Machine-learning estimates for known or invented materials (not first-principles results)

## glassy Co0.32Fe0.29Ta0.09B0.3
ML-DFT (r2SCAN) results
remark: a learned potential made the glass
density: 9.05 g/cm³

## LaHfTiNi9 (Fmmm)
ML-DFT (r2SCAN) results
plasma frequency: 2.73 eV